brownmillerite C2A, oxygen vacancy defect
functional: ML-hybrid DFT (HSE06)
remark: further charges may be stable
(0/+1) charge transition level above the VBM: 3.88 eV

ordered Tl₂Mo₀.₄W₀.₆Se₄ in C2, thallium-site sulfur
functional: ML-r2SCAN with HSE06 band edges
remark: further charges may be stable
(0/+1) charge transition level above the VBM: 0.74 eV

K₃Ge(OH)S₃·H₂O in P-1, germanium-site antimony
functional: ML-r2SCAN with HSE06 band edges
remark: further charges may be stable
(0/+1) charge transition level above the VBM: 2.26 eV

silicon(IV) oxide in P3₂21, sodium interstitial
functional: ML-DD-RSH-CAM
remark: further charges may be stable
(0/+1) charge transition level above the VBM: 8.93 eV

BaKO₇Si₂Y in P2₁/c, silicon-site aluminum
functional: ML-r2SCAN with HSE06 band edges
remark: further charges may be stable
(0/+1) charge transition level above the VBM: 0.47 eV

CuIn3P2K2 in P1, In on Cu's site
functional: ML-hybrid DFT (HSE06)
remark: further charges may be stable
(0/+1) charge transition level above the VBM: 0.65 eV

O₇Pt₂Se in Pmn2₁, native oxygen interstitial
functional: ML-hybrid DFT (HSE06)
remark: further charges may be stable
(0/+1) charge transition level above the VBM: 0.84 eV

ordered Mg₀.₅Zn₀.₅O in P3m1, oxygen-site fluorine
functional: ML-hybrid DFT (HSE06)
remark: further charges may be stable
(0/+1) charge transition level above the VBM: 3.50 eV